Rough figures, taken from calculations and perturbed at random

2H-molybdenum disulfide (space group P6<sub>3</sub>/mmc), P substitutional on S next to a P substitutional on S by approximate HSE06 (remark: P_S–P_S(0) has its parts in two layers) → complex binding energy (positive = bound) for neutral pair from neutral constituents -0.25 eV
argutite (germanium dioxide), vacancy on the O sublattice next to a Si substitutional on Ge by approximate HSE06 → complex binding energy (positive = bound) for neutral pair from neutral constituents 0.22 eV
cubic yttrium oxide, N substitutional on O next to a F substitutional on O by approximate HSE06 → complex binding energy (positive = bound) for Fermi energy at the conduction band edge -0.21 eV
In2O3 (space group Ia-3), C migration by the interstitial mechanism, bixbyite, charge +4 by approximate HSE06 → migration barrier for 3D diffusion 1.92 eV
HZO (space group Pc), N substitutional on O next to an Al substitutional on Zr, an ordered alloy by approximate HSE06 → charge-state transition level (3+/+) referenced to the VBM 2.27 eV
rock-salt magnesium oxide, Sc substitutional on Mg next to a B substitutional on Mg by approximate HSE06 (remark: B_Mg–Sc_Mg(-2) has rearranged away from the named sites; some electrons of B_Mg(-2) may be the host's own) → complex binding energy (positive = bound) for Fermi energy at the conduction band edge 1.7 eV
monoclinic gallium oxide, Li substitutional on Ga next to a Fe substitutional on Ga by approximate HSE06 → complex binding energy (positive = bound) for Fermi level at the host's own trapped hole's level 0.18 eV
corundum (alumina), vacancy on the O sublattice next to a Ge substitutional on Al by approximate HSE06 (remark: Ge_Al–v_O can rearrange into a lower defect) → charge-state transition level (3+/+) referenced to the VBM 2.76 eV
HfO2 (space group Pca21), In migration by the vacancy mechanism, polar orthorhombic, on Hf's site, paired with a vacancy of Hf, charge -5 by approximate r2SCAN (remark: The guest and the vacancy have formal charges of one sign, so they may repel, and be kept together only by the definition; The r2SCAN search in 96 sites also met a path whose top is at only about 2.2 eV) → 2D migration barrier in the (0 1 0) plane 2.95 eV
α-quartz silica (space group P3<sub>2</sub>21), Na in an interstitial position next to a S substitutional on O by approximate HSE06 → charge-state transition level (0/-) referenced to the VBM 5.22 eV
A-lanthanum oxide, vacancy on the La sublattice next to a Sr substitutional on La by approximate HSE06 (remark: the host may rearrange around Sr_La–v_La(0); the host may rearrange around v_La(0)) → complex binding energy (positive = bound) for Sr<sub>La</sub><sup>×</sup> + V<sub>La</sub><sup>×</sup> ⇌ (Sr<sub>La</sub>–V<sub>La</sub>)<sup>×</sup> 1.13 eV
yttrium oxyfluoride (space group R-3m), migration of the Ni interstitial, rhombohedral, neutral by approximate HSE06 → 2D migration barrier in the (0 0 1) plane 0.45 eV
diamond-cubic Ge (space group Fd-3m), C on Ge's site next to interstitial O by approximate HSE06 → complex binding energy (positive = bound) for neutral pair from neutral constituents 0.93 eV
wurtzite gallium nitride (space group P6<sub>3</sub>mc), vacancy on the Ga sublattice next to a P substitutional on N by approximate HSE06 (remark: P_N–v_Ga can rearrange into a lower defect) → charge-state transition level (2-/3-) referenced to the VBM 3.34 eV
4H-silicon carbide, C interstitial next to a B substitutional on Si by approximate HSE06 → complex binding energy (positive = bound) for Fermi energy at mid-gap 3.16 eV
BN (space group F-43m), Sb migration by the interstitial mechanism, zinc-blende, charge +3 by approximate r2SCAN (remark: r2SCAN's barrier changed by -0.38 eV from the smaller supercell to the larger, so it may not be converged in the cell's size) → migration barrier for 3D diffusion 6.14 eV
zinc-blende indium phosphide, vacancy on the In sublattice next to a N substitutional on P by approximate HSE06 (remark: N_P–v_In(+3) can rearrange into a lower defect; the host may rearrange around N_P–v_In(+3); N_P–v_In(+1) can rearrange into a lower defect; the host may rearrange around N_P–v_In(+1); N_P–v_In can rearrange into a lower defect) → charge-state transition level (3+/+) referenced to the VBM 0.54 eV
monoclinic ZrO2 (space group P21/c), F on O's site next to N on O's site by approximate HSE06 → complex binding energy (positive = bound) for Fermi energy at mid-gap 0.4 eV
zircon (ZrSiO<sub>4</sub>), silicon–oxygen divacancy by approximate HSE06 (remark: the host may rearrange around v_O–v_Si(+1); v_O–v_Si can rearrange into a lower defect; the host may rearrange around v_Si(-1); v_Si can rearrange into a lower defect) → complex binding energy (positive = bound) for V<sub>O</sub><sup>••</sup> + V<sub>Si</sub>′ ⇌ (V<sub>O</sub>–V<sub>Si</sub>)<sup>•</sup> 3.85 eV
rhombohedral lanthanum aluminate (space group R-3c), N substitutional on O next to a Hf substitutional on Al by approximate HSE06 (remark: Hf_Al–N_O(+4) has rearranged away from the named sites; Hf_Al–N_O(+4) may not be converged) → charge-state transition level (4+/2+) under the CBM 4.3 eV
cubic diamond (carbon), H in an interstitial position next to a P substitutional by approximate HSE06 → complex binding energy (positive = bound) for P<sub>C</sub><sup>•</sup> + H<sub>i</sub>′ ⇌ (P<sub>C</sub>–H<sub>i</sub>)<sup>×</sup> 2.1 eV
w-aluminum nitride, Mg substitutional on Al next to a Li substitutional on Al by approximate HSE06 → complex binding energy (positive = bound) for Li<sub>Al</sub>′′ + Mg<sub>Al</sub>′ ⇌ (Li<sub>Al</sub>–Mg<sub>Al</sub>)′′′ -0.64 eV
diamond cubic Si (space group Fd-3m), S on Si's site next to interstitial C by approximate HSE06 (remark: S_Si–C_i(0) can rearrange into a lower defect; S_Si–C_i(0) has rearranged away from the named sites; S_Si–C_i can rearrange into a lower defect) → complex binding energy (positive = bound) for neutral pair from neutral constituents 2.57 eV
silver (space group Fm-3m), vacancy-mediated Mn diffusion on the Ag sublattice, fcc by approximate r2SCAN → migration barrier for 3D diffusion 0.89 eV
rhodium (space group Fm-3m), migration of the N interstitial, fcc by approximate r2SCAN → migration barrier for 3D diffusion 1.39 eV
cubic scandium oxide, vacancy on the O sublattice next to a F substitutional on O by approximate HSE06 → complex binding energy (positive = bound) for F<sub>O</sub>′ + V<sub>O</sub><sup>×</sup> ⇌ (F<sub>O</sub>–V<sub>O</sub>)′ 0.33 eV
tetragonal SrTiO3 (space group I4/mcm), Al on Ti's site by approximate HSE06 (remark: sensitive to the host's soft mode; the perfect host can distort, which the reference lacks) → charge-state transition level (+/-) referenced to the VBM 0.77 eV
IGZO (space group P2/m), Sn substitutional on In next to a F substitutional on O, an ordered alloy by approximate HSE06 → complex binding energy (positive = bound) for Fermi energy at the conduction band edge -0.57 eV
zinc selenide (space group F-43m), migration of the Sb interstitial, zinc-blende, +3 charge state by approximate r2SCAN → migration barrier for 3D diffusion 0.24 eV
tungsten diselenide (space group P6<sub>3</sub>/mmc), migration of the Br interstitial, bulk 2H, -1 charge state by approximate r2SCAN (remark: r2SCAN's barrier changed by -0.36 eV from the smaller supercell to the larger, so it may not be converged in the cell's size) → 2D migration barrier in the (0 0 1) plane 1.68 eV
sinoite (disilicon dinitride oxide), vacancy on the Si sublattice next to an O-on-N antisite by approximate HSE06 (remark: O_N–v_Si can rearrange into a lower defect; v_Si can rearrange into a lower defect) → complex binding energy (positive = bound) for O<sub>N</sub><sup>•</sup> + V<sub>Si</sub>′ ⇌ (O<sub>N</sub>–V<sub>Si</sub>)<sup>×</sup> 3.21 eV
zinc-blende gallium antimonide (space group F-43m), vacancy on the Ga sublattice next to a Be substitutional on Ga by approximate HSE06 (remark: Be_Ga–v_Ga(-1) may not be converged) → complex binding energy (positive = bound) for Be<sub>Ga</sub>′ + V<sub>Ga</sub>′ + h⁺ ⇌ (Be<sub>Ga</sub>–V<sub>Ga</sub>)′ -0.07 eV